* Ca3YAg4 (P4/mmm): ML-r2SCAN meta-GGA interband ε2 (1 eV) 8
* SrHfMg<sub>11</sub>AlCo<sub>4</sub> (P4/nmm): ML-r2SCAN meta-GGA interband ε2 (1 eV) 37
* ThZnPd (P6<sub>3</sub>/mmc): ML-r2SCAN meta-GGA interband ε2 (1 eV) 46
* AlCr<sub>6</sub>BPd (Fm-3m): ML-r2SCAN meta-GGA interband ε2 (1 eV) 34
* BaCa<sub>5</sub> (Cm): ML-r2SCAN meta-GGA interband ε2 (1 eV) 25
* Ce2FeRu3 (R-3m): ML-r2SCAN meta-GGA interband ε2 (1 eV) 59
* Ir<sub>5</sub>Ga (R32): ML-r2SCAN meta-GGA interband ε2 (1 eV) 68
* La<sub>4</sub>As<sub>2</sub>VSe (P2/m): ML-r2SCAN+rVV10 interband ε2 (1 eV) 13